Compound, Method, Remark, Electron Schottky barrier [eV]
interface between ErPt3 and AlGaAs2 (001), ML-r²SCAN with HSE06 band edges, this method failed a lab check; 4f levels left out, 0.90
RhPb on GaAs(001), ML-r²SCAN with HSE06 band edges, this method failed a lab check, 0.75
interface between MoPt2Si3 and BeTe (110), ML-r²SCAN with HSE06 band edges, this method failed a lab check, 1.85
"interface between ErAu2 and Si (110), with segregated Ti", ML-r²SCAN with HSE06 band edges, this method failed a lab check; 4f levels left out, 0.48
interface between YB12 and Ge (001), ML-r²SCAN with HSE06 band edges, this method failed a lab check, 0.49
interface between GdB2 and ZnS (001), ML-r²SCAN with HSE06 band edges, this method failed a lab check; 4f levels left out, 0.92
PtZn on Si(001), ML-r²SCAN with HSE06 band edges, this method failed a lab check, 0.61
interface between Be and β-Ga2O3 (001), ML-r²SCAN with HSE06 band edges, this method failed a lab check, -0.22
interface between Pb and In2AsP (001), ML-r²SCAN with HSE06 band edges, this method failed a lab check, 0.12
interface between BePd and GaN (000-1), ML-r²SCAN with HSE06 band edges, this method failed a lab check, 1.20
interface between ScNi2Ga and β-Ga2O3 (100), ML-r²SCAN with HSE06 band edges, this method failed a lab check, -0.01
Ca3Au on SiGe(001), ML-r²SCAN with HSE06 band edges, this method failed a lab check, 0.31
HfGe on CdSe(000-1), ML-r²SCAN with HSE06 band edges, this method failed a lab check, 0.10
Mo2S3 on AlGaN2(000-1), ML-r²SCAN with HSE06 band edges, this method failed a lab check, 2.93
interface between V3Rh and InGaP2 (001), ML-r²SCAN with HSE06 band edges, this method failed a lab check, 0.83
Ni3Sn4 on Si(111), ML-r²SCAN with HSE06 band edges, this method failed a lab check, 0.61
interface between PdPb2 and GaN (000-1), ML-r²SCAN with HSE06 band edges, this method failed a lab check, 2.19
interface between TiSb and In2AsP (001), ML-r²SCAN with HSE06 band edges, this method failed a lab check, -0.15
interface between Ru and H-terminated diamond (001), ML-r²SCAN with HSE06 band edges, this method failed a lab check, 4.83
ScGa3 on ZnTe(001), ML-r²SCAN with HSE06 band edges, this method failed a lab check, 0.89
interface between ZrSi and AlN (10-10), ML-r²SCAN with HSE06 band edges, this method failed a lab check, 2.47
interface between ScH2 and BAs (001), ML-r²SCAN with HSE06 band edges, this method failed a lab check, 1.08
interface between Ga and diamond (001), ML-r²SCAN with HSE06 band edges, this method failed a lab check, 4.68
Zr3Ir on 4H-SiC(0001), ML-r²SCAN with HSE06 band edges, this method failed a lab check, 0.92
interface between CaSi and 4H-SiC (0001), ML-r²SCAN with HSE06 band edges, this method failed a lab check, 0.79
interface between LaZn and InAs (001), ML-r²SCAN with HSE06 band edges, this method failed a lab check, -0.70
interface between Hf2Ga3 and 6H-SiC (0001), ML-r²SCAN with HSE06 band edges, this method failed a lab check, 0.74
interface between V3Si and diamond (001), ML-r²SCAN with HSE06 band edges, this method failed a lab check, 3.73
Ta3Sn on InAs(110), ML-r²SCAN with HSE06 band edges, this method failed a lab check, -0.42
ScNiGa2 on GaSb(001), ML-r²SCAN with HSE06 band edges, this method failed a lab check, 0.25
interface between YAu and 6H-SiC (0001), ML-r²SCAN with HSE06 band edges, this method failed a lab check, 1.15
interface between Er3Si5 and GaN (10-10), ML-r²SCAN with HSE06 band edges, this method failed a lab check; 4f levels left out, 0.66